Neural-network predictions (not simulated directly):

At the ML-r2SCAN+rVV10 level, Na2SnGeI3Br3 in R3 shows a mean electron mass of 0.54 m_e.

According to ML-r2SCAN+rVV10, Sb16H17ClLa4OSe in P-1 has a mean electron mass of 0.60 m_e.

According to ML-r2SCAN+rVV10, Ca2SrBi2 in Cmc21 has a mean electron mass of 0.33 m_e.

According to ML-r2SCAN+rVV10, without spin-orbit coupling, over all directions, the magnesium cadmium phosphide MgCd2P2 in P-3m1 has a mean electron mass of 0.149 m_e.

At the ML-r2SCAN+rVV10 level, K2AgSbS4 in Pnn2 shows a mean electron mass of 0.54 m_e.

According to ML-r2SCAN, the barium tantalum vanadium oxide BaTa2V2O11 in R-3m has a mean electron mass of 1.04 m_e.

According to ML-HSE06 with spin-orbit coupling where it matters, over all directions, Ti17O24N6 in C2 has a mean electron mass of 3.8 m_e.

At the ML-HSE06 with spin-orbit coupling where it matters, over all directions level, Ag2GaAlS4 in I-4 shows a mean electron mass of 0.238 m_e.

At the ML-r2SCAN+rVV10 level, the cesium copper gold arsenide Cs4CuAuAs2 in C2/m shows a mean electron mass of 0.41 m_e.

According to ML-r2SCAN, Mg7Si2O8(OH)6 phase A has a mean electron mass of 0.47 m_e.

According to ML-r2SCAN+rVV10, Ba4BiPO in I4mm has a mean electron mass of 0.28 m_e.

At the ML-r2SCAN+rVV10 level, C15H10I2O in P-1 shows a mean electron mass of 4.9 m_e.

According to ML-r2SCAN+rVV10, C10H14F6N2O4Cr2 in P-1 has a mean electron mass of 10.7 m_e.

At the ML-r2SCAN+rVV10 level, the thallium cadmium chloride TlCd3Cl7 in C2/m shows a mean electron mass of 0.68 m_e.

According to ML-r2SCAN+rVV10, the strontium bismuth aluminum oxide SrBiAlO4 in P2_1/m has a mean electron mass of 0.97 m_e.

According to ML-r2SCAN+rVV10, Ba2Cd4HgSe3S4 in P-1 has a mean electron mass of 0.261 m_e.